Approximate values from a learned model for materials that may not exist (not calculations):

We ran ML-r2SCAN meta-GGA on TmWO4I in P-1, No. 2 and found that its mean electron effective mass is 1.76 electron masses.
We ran ML-r2SCAN+rVV10 on SiI4 (silicon tetraiodide) in Pbcn, No. 60 and found that its mean electron effective mass is 1.38 electron masses.
When Ta13Ti2 (210) in P4_2/mnm, No. 136 is calculated with ML-DFT (PBEsol), the work function is 4.06 eV.
When Cs2Co2PaS6 in P2_1/m, No. 11 is calculated with ML-HSE06 hybrid DFT, the predicted band gap is 0.62 eV.